HfTiO4 [P-1], Zn on Hf's site; ML-DD-RSH-CAM (remark: further charges may be stable); acceptor level (0/−) above E_v: 1.78 eV
Ge-S-Sb glass (30 at.% S and 23 at.% Sb, balance Ge); ML-r2SCAN+rVV10 (remark: a learned potential made the glass); formation energy per atom: -0.02 eV per atom
NbN(100)/1L MoSSe (Se side down) junction; ML-r2SCAN+rVV10 with HSE06 band edges (remark: this method failed a lab check); φ_Bn: 0.35 eV
GeZr [No. 216], Ge-site vacancy (V_Ge), at the defect's most favorable μ limit; ML-r2SCAN with HSE06 band edges (remark: further charges may be stable); defect formation energy at mid-gap: 1.76 eV
CoAl(110)/In2O3(0001) (corundum type) stack; ML-r2SCAN+rVV10 (remark: this method failed a lab check); work of separation: 1.54 J/m^2
rubidium manganese oxide RbMn3O6 [No. 12]; ML-r2SCAN+U (remark: without LO-TO splitting); maximum zone-center phonon frequency (no LO-TO splitting): 641 cm^-1
GaAs1−xSbx (x = 0.9375)/InxGa1−xP (x = 0.875) (substrate: InP(001)); ML-HSE06 with spin–orbit coupling (remark: this method failed a lab check); barrier height for holes going from GaAs0.0625Sb0.9375 to In0.875Ga0.125P: 1.18 eV
C16H16CuN2O5 [No. 2]; ML-r2SCAN+rVV10; estimated E_gap: 1.75 eV
ZnGeO3 [No. 148], substitutional F impurity at the O site (F_O); ML-r2SCAN with HSE06 band edges (remark: further charges may be stable); donor level (+/0) above E_v: 4.41 eV
bilayer MgIn2Te4; ML-r2SCAN+rVV10 (remark: this method failed a lab check); work of separation: 0.241 J/m^2
Pt14Mo3Al6Ti3La4 [No. 8]; ML-r2SCAN meta-GGA; bare plasma frequency ω_pl: 1.99 eV
Pd5InAl2Mg3Sr2 [No. 164], (10-12) slab; ML-RPBE; energy of sulfur adsorption with the revised Perdew–Burke–Ernzerhof (RPBE) functional: -1.89 eV
nickel fluoride NiF2 [No. 205], (110) slab, from the bulk band edges; ML-HSE06 hybrid DFT; ionisation energy: 9.32 eV
C10H9N3O3 [No. 49]; ML-PBE0; ΔH_f: -0.15 eV per atom
Im-3m Mo(110) on P-1 CaGe2O5(10-1); ML-r2SCAN+rVV10 with HSE06 band edges (remark: this method failed a lab check); φ_Bn: 1.06 eV
CaSnO3/LaAl0.5Y0.5O3 on CaTiO3(001); an ML model of a dielectric-dependent hybrid with spin–orbit coupling (remark: this method failed a lab check); barrier height for electrons going from CaSnO3 to LaAl0.5Y0.5O3: 2.22 eV